Estimated by a model fitted to DFT

| formula | symmetry | case | functional | remark | result |
|---|---|---|---|---|---|
| GaN | - | W-Co pair (W(Ga)–Co(i)) | ML-DFT-HSE06 | shallow levels aren't counted | transition level above valence band (+3/+2) 1.19 eV |
| monoclinic HfO2 | - | As-Ti pair (As(O)–Ti(Hf)) | ML-estimated DFT-HSE06 | shallow levels aren't counted | transition level above valence band (+1/-1) 2.48 eV |
| ZnGaInO4 | P2/m | Si-Co pair (Si(O)–Co(i)), chemically ordered alloy | ML-estimated DFT-HSE06 | shallow levels aren't counted | transition level above valence band (+6/+4) 0.87 eV |
| low quartz (SiO2) | - | Cu-N pair (Cu(Si)–N(O)) | estimated DFT-HSE06 | shallow levels aren't counted | transition level above valence band (-3/-4) 6.39 eV |
| 3C-SiC | F-43m | Be on Si's site next to Zn on Si's site | estimated DFT-HSE06 | shallow levels aren't counted | transition level above valence band (0/-1) 0.48 eV |
| ordered Hf0.5Zr0.5O2 | Pc | Sb-Si pair (Sb(Zr)–Si(O)), chemically ordered alloy | ML-DFT-HSE06 | shallow levels aren't counted | transition level above valence band (+3/+1) 2.78 eV |
| θ-Al2O3 | C2/m | Sb-Se pair (Sb(Al)–Se(O)) | ML-predicted DFT-HSE06 | shallow levels aren't counted | transition level above valence band (+4/+2) 0.17 eV |
| Cu2O | Pn-3m | Ga on Cu's site next to P on O's site | ML-DFT-HSE06 | shallow levels aren't counted | transition level above valence band (0/-1) 1.95 eV |
| cubic Y2O3 | - | Se-vacancy pair (Se(O)–V(O)) | ML-DFT-HSE06 | shallow levels aren't counted | transition level above valence band (+1/0) 4.25 eV |
| m-ZrO2 | - | Ta-Na pair (Ta(Zr)–Na(i)) | surrogate DFT-HSE06 | shallow levels aren't counted | transition level above valence band (+1/0) 4.93 eV |
| C | Fd-3m | Mg on C's site next to interstitial K | ML-estimated DFT-HSE06 | shallow levels aren't counted | transition level above valence band (+1/0) 1.76 eV |
| AlN | - | As-Y pair (As(N)–Y(Al)) | ML-DFT-HSE06 | shallow levels aren't counted | transition level above valence band (+3/+2) 0.63 eV |
| MgO | - | Cu-Zn pair (Cu(Mg)–Zn(Mg)) | estimated DFT-HSE06 | shallow levels aren't counted | transition level above valence band (+1/0) 1.2 eV |
| anatase TiO2 | I41/amd | Sc-Cr pair (Sc(Ti)–Cr(i)) | ML-DFT-HSE06 | shallow levels aren't counted | transition level above valence band (+2/+1) 2.26 eV |
| rutile GeO2 | - | C-Ga pair (C(Ge)–Ga(Ge)) | ML-predicted DFT-HSE06 | shallow levels aren't counted | transition level above valence band (0/-1) 0.77 eV |